Rough figures, taken from calculations and perturbed at random.

Turning to Cd on Ga's site next to interstitial Be in wurtzite GaN (P63mc), the approximate DFT-HSE06 Eb for neutral pair from neutral constituents (energy cost of separating the pair) amounts to 4.3 eV.
The Eb for neutral pair from neutral constituents (energy cost of separating the pair) that approximate DFT-HSE06 assigns to a defect pair of a missing N atom and a Cd substitutional on Ga in gallium mononitride (GaN) is about 4.70 eV.
For a defect pair of a Cu substitutional on Ga and a Be substitutional on Ga in gallium monoarsenide (GaAs), we find the approximate DFT-HSE06 Eb for neutral pair from neutral constituents (energy cost of separating the pair) to be -0.2 eV.
We consider Al on Ti's site next to a vacancy of O in anatase TiO2 (I41/amd), for which the approximate DFT-HSE06 Eb for neutral pair from neutral constituents (energy cost of separating the pair) is 3.15 eV.
Applied to a defect pair of a W substitutional on Hf and a Sn substitutional on Hf in baddeleyite-type hafnium(IV) oxide, approximate DFT-HSE06 gives the Eb for neutral pair from neutral constituents (energy cost of separating the pair) as 0.47 eV.
If you need the Eb for neutral pair from neutral constituents (energy cost of separating the pair) for a defect pair of a Si-on-N antisite defect and a Ge substitutional on Si in beta-trisilicon tetranitride (remark: Ge_Si–Si_N(0) can rearrange into a lower defect; Ge_Si–Si_N can rearrange into a lower defect), approximate DFT-HSE06 gives about 1.61 eV.
The Eb for neutral pair from neutral constituents (energy cost of separating the pair) for a defect pair of interstitial Ga and a Zn substitutional on Ga in gallium mononitride (GaN) (remark: Zn_Ga–Ga_i(0) has rearranged away from the named sites), according to approximate DFT-HSE06, is about 4.1 eV.
The approximate DFT-HSE06 prediction for the Eb for neutral pair from neutral constituents (energy cost of separating the pair) of a defect pair of an interstitial H atom and a F substitutional on O in alpha-quartz germanium(IV) oxide (P3_121) is 2.65 eV.
Approximate DFT-HSE06 predicts the Eb for neutral pair from neutral constituents (energy cost of separating the pair) for Al on Si's site next to interstitial Li in α-quartz SiO2 (P3221) to be 7.2 eV.
In approximate DFT-HSE06, the Eb for neutral pair from neutral constituents (energy cost of separating the pair) associated with a defect pair of a Nb substitutional on Hf and a Ba substitutional on Hf in monoclinic hafnium(IV) oxide (P2_1/c) (remark: the host may rearrange around Ba_Hf(0)) is 2.83 eV.
For a defect pair of substitutional P and substitutional Ge in elemental silicon (Si), the approximate DFT-HSE06 Eb for neutral pair from neutral constituents (energy cost of separating the pair) is about 0.0 eV.
Property: Eb for neutral pair from neutral constituents (energy cost of separating the pair); system: a defect pair of a P substitutional on S and a P substitutional on S in 2H-moly disulfide (P6_3/mmc) (remark: P_S–P_S(0) has its parts in two layers); approximate DFT-HSE06 value: about 0.74 eV.
The approximate DFT-HSE06 Eb for neutral pair from neutral constituents (energy cost of separating the pair) for a defect pair of a Te substitutional on As and a Be substitutional on Ga in gallium monoarsenide (GaAs) is about 1.57 eV.
In the approximate DFT-HSE06 description of a defect pair of a Si-on-N antisite defect and a Si-on-N antisite defect in beta-trisilicon tetranitride (P6_3/m), the Eb for neutral pair from neutral constituents (energy cost of separating the pair) is about 4.82 eV.
In this work, the Eb for neutral pair from neutral constituents (energy cost of separating the pair) for a defect pair of a Ca substitutional on Ga and a B substitutional on Ga in gallium mononitride (GaN) at the approximate DFT-HSE06 level is 0.58 eV.
Here the Eb for neutral pair from neutral constituents (energy cost of separating the pair) for a defect pair of a Zr substitutional on Ga and a Zn substitutional on Ga in beta-gallium sesquioxide is given by approximate DFT-HSE06 as about 3.48 eV.
Approximate DFT-HSE06 Eb for neutral pair from neutral constituents (energy cost of separating the pair) for Be on Al's site next to O on As's site in zinc-blende AlAs (F-43m): 2.5 eV.
